Estimates from a network trained on simulations for materials that may not exist (not simulated directly).

- BiZrO4 in P2/c: ML-r2SCAN electron effective mass 1.15 m_e
- Hf₃TiNbN₅ in Cm, no. 8: ML-r2SCAN formation energy -1.77 eV/atom
- YbPt₃ (1 1 0) in Pm-3m, no. 221: ML-r2SCAN work function 4.41 eV
- Ba₉Ga₂Ge₂BiP₁₂ in P-1, no. 2: ML-r2SCAN formation energy -0.99 eV/atom
- NaSbBi₂O₆ (1 1 0) in P2₁/c, no. 14: ML-RPBE adsorption energy of H by RPBE 0.02 eV
- copper (111)/dititanium nitride (110): ML-r²SCAN+rVV10 (remark: this method failed a lab check) work of separation 3.03 J/m²
- Sc₅Te₃ (10-11) in P6₃/mcm, no. 193: ML-r²SCAN+rVV10 surface energy 0.93 J/m2
- CaReCo in Cmcm, (111) surface: ML-r2SCAN surface energy 1.36 J/m2
- NiIr on amorphous HfSiO4: ML-r2SCAN (remark: a learned potential made the glass) unrelaxed work of separation 1.06 J/m²
- CsCdIn₃ (3 1 2) in I4mm, no. 107: ML-r2SCAN surface energy 0.43 J/m2
- a-SiO₂/a-HfO₂ interface with Ti–Bi oxide interlayer (cation ratio 75:25): ML-r2SCAN (remark: a learned potential made the glass; this method failed a lab check; the HfO2 is largely crystalline) threshold shift -0.265 V
- Au₂GaAl₂ in P6₃/mmc, no. 194: ML-r2SCAN formation energy -0.37 eV/atom